Read every value below as a machine-learned estimate of what the stated method would give, not as a calculation or measurement. Some random noise has been added.

Q: What is the ML-predicted HSE06 binding energy (positive if they attract) (between neutral defects) for the Zn$_{i}$-F$_{As}$ associate in zinc-blende gallium monoarsenide (F$\bar{4}$3m)? A: about 1.9 eV.
The pair binding energy for neutral defects (> 0 is attractive) that ML-predicted HSE06 assigns to the complex formed by an interstitial Hf atom and a substitutional Nb impurity at the Sn site in α-SnO is 0.5 eV.
Going by ML-predicted HSE06, the E_bind (neutral pair from neutral constituents, energy cost of separating the pair) for the S vacancy adjacent to a vanadium-for-Mo substitution in 2H-molybdenum disulphide should be 1.38 eV.
For the Na-Mo pair (Na_i–Mo_Ti) in anatase titanium dioxide, the ML-predicted HSE06 Eb (neutral defects, positive if bound) is 2.35 eV.
As for a complex of vanadium at an interstitial site and a substitutional bromine impurity at the carbon site in 3C-SiC, the binding energy (neutral pair from neutral constituents, positive = bound) with ML-predicted HSE06 comes out at 0.22 eV.
For the binding energy of the complex (positive means attraction) for neutral defects for a complex of a calcium-for-zinc substitution and a zirconium-for-zinc substitution (CaZn–ZrZn) in zinc-blende ZnS (F-43m), the ML-predicted HSE06 value is 1.1 eV.
For the complex formed by the B vacancy and Be incorporated on the B sublattice in cubic BAs (F-43m, no. 216), the binding energy (positive if they attract) (between neutral defects) at the ML-predicted HSE06 level of theory is about 1.20 eV.
For a defect pair of Ni at an interstitial site and Cl at an interstitial site in rutile SnO2, ML-predicted HSE06 gives the binding energy (positive if they attract) (between neutral defects) as about 1.8 eV.
The neutral-state binding energy for a single Sc adatom adjacent to the C-on-Mo substitution in ML MoTe2, according to ML-predicted HSE06, is 4.4 eV.
Note that the ML-predicted HSE06 binding energy of the complex (energy released on pairing) for neutral defects for a pair made of silver substituting for aluminum and bismuth substituting for aluminum in theta-aluminum oxide is 4.1 eV.
Within ML-predicted HSE06, the pair binding energy for neutral pair from neutral constituents (positive if bound) for the Zn–O complex (Znᵢ–O_{As}) in GaAs (gallium(III) arsenide) comes to about 1.61 eV.
What does ML-predicted HSE06 give for the binding energy (positive if they attract) (between neutral defects) of a Ti–Ru defect pair (Ti_Ga–Ru_i) in Ga1 P1? 0.9 eV.
